Q: What does ML-r2SCAN+rVV10 give for the Cd–Be antisite pair in CdBeSe₂ [No. 115] (charge: 0)?
A: The energy to exchange two nearby atoms is -0.18 eV.

Q: What does ML-DFT-r2SCAN give for CeCoNiCl₂ [No. 194]?
A: The estimated band gap is 0.00 eV.

Q: What does ML-DFT-r2SCAN give for Ta2Zn6PN9 [Cmc21]?
A: The mean lattice thermal conductivity with one isotope of each element at 300 K by the Boltzmann equation in r2SCAN is 17.1 W/(m K).

Task: estimate the ML-DFT-HSE06 result for arsenic-site silicon in RhSbAs [No. 14] (remark: further charges may be stable).
Answer: transition level above valence band (0/-1) 0.00 eV

Q: What does ML-HSE06 + SOC give for the In₀.₉₃₇₅Al₀.₀₆₂₅As₀.₈₇₅Sb₀.₁₂₅/AlAsSb (Sb fraction 0.8125) heterojunction grown on GaAs₀.₃₇₅Sb₀.₆₂₅(001) (remark: this method failed a lab check)?
A: The electron barrier from the first layer into the second is 1.06 eV.

Q: What does ML-DFT-HSE06 give for Rb₂AgInF₆ [No. 87] (remark: without LO-TO splitting)?
A: The highest zone-center phonon is 517 cm⁻¹.

Q: What does ML-DFT-HSE06 give for the (0 1 0) InVO₄ surface [No. 14] (from the bulk band edges)?
A: The ionization energy is 9.26 eV.

Task: estimate the ML-DD-RSH-CAM with spin-orbit coupling result for MgGePbSe₃ [No. 39].
Answer: estimated band gap 0.71 eV

Task: estimate the ML-DFT-r2SCAN result for Sr₅In₅Si [No. 187].
Answer: shear modulus 19.7 GPa

Q: What does ML-r2SCAN+rVV10 give for cubic Ta₃Al₂C(110) deposited on CsCl-type PrHg(100) (remark: this method failed a lab check)?
A: The work of separation is 2.90 J/m².

Q: What does ML-DFT-r2SCAN give for Zr₂Si₁₇ [No. 166]?
A: The bulk modulus is 98 GPa.

Task: estimate the ML-DFT-r2SCAN result for Mo on AlN(000-1).
Answer: interface energy 2.90 J/m²

Task: estimate the ML-DFT-PBEsol result for SnAg₈ [No. 139].
Answer: phonon-limited resistivity at 300 K 5.9 μΩ cm

Task: estimate the ML-DFT-r2SCAN result for C in the Ru matrix (T = 650 K).
Answer: free energy of segregation to grain boundaries -1.07 eV

Q: What does ML-r2SCAN+rVV10 give for amorphous Si54Ta46 oxide (remark: a learned potential made the glass)?
A: The formation energy is -2.98 eV/atom.

Q: What does ML-DFT-HSE06 give for Zr₃Ni₂AlN [No. 227]?
A: The estimated band gap is 0.00 eV.

Task: estimate the ML model of the study of a defect (r2SCAN+rVV10, against HSE06's band edges) result for the hydrogen interstitial in InGeSiP [No. 43] (remark: further charges may be stable).
Answer: defect's formation energy in mid-gap, under the growth that favours it 1.59 eV

Q: What does ML-DFT-r2SCAN give for K in the Au matrix (T = 550 K)?
A: The free energy of segregation to grain boundaries is -0.98 eV.

Q: What does ML-r2SCAN+rVV10 on a learned potential's paths give for v_Ga migration in Cd₃Fe₅Ga₄S₁₆ [No. 1] (ion charge: 2, path: the easiest)?
A: The migration barrier is 1.20 eV.

Q: What does ML-DFT-r2SCAN give for the (101) surface of Ba6Tb2Al4O15 [P2/c] (remark: 4f levels left out)?
A: The ionization energy is 4.12 eV.

Task: estimate the ML-r2SCAN+rVV10 result for CsCl-type LiTl(110) deposited on tetragonal InGaP₂(112) [zincblende (110)] (remark: this method failed a lab check).
Answer: work of separation 1.17 J/m²

Task: estimate the ML model of a learned potential result for amorphous Si67Ta24Ti9 oxide.
Answer: density 3.41 g/cm³

Task: estimate the ML-DFT-HSE06 result for Ga₆HgTe₂Se₂S₆ [No. 182].
Answer: electronic permittivity 6.31

Task: estimate the ML-r2SCAN+rVV10 result for a film of Mo(110) on CaTiO₃(001) (orthorhombic perovskite structure) (remark: this method failed a lab check).
Answer: work of separation 1.95 J/m²